Machine-learning estimates, not calculations

compound  method  remark  interface separation energy [J m⁻²]
cubic CoSi2(111)/orthorhombic Cr3C2(001) stack  ML-r²SCAN+rVV10  -  3.88
cubic PrH2(111)/orthorhombic BaCu2S2(100) stack  ML-r²SCAN+rVV10  this method failed a lab check: work of separation  1.52
face-centered cubic Ni(111)/Co2Si-type Ni2Ge(100) stack  ML-r²SCAN+rVV10  -  3.39
trigonal CaMg2N2(0001)/trigonal La2O2Se(0001) stack  ML-r²SCAN+rVV10  -  0.71
hexagonal Ti(10-10)/MAX-phase Ti2GaN(10-10) stack  ML-r²SCAN+rVV10  -  3.19
hexagonal NbN(10-10)/cubic BaSnO3(110) stack  ML-r²SCAN+rVV10  this method failed a lab check: work of separation  1.54
delafossite PtCoO2(11-20)/body-centered cubic V(110) stack  ML-r²SCAN+rVV10  -  4.76
marcasite-type NiSb2(010)/eulytine-type Bi4Ge3O12(110) stack  ML-r²SCAN+rVV10  this method failed a lab check: work of separation  0.69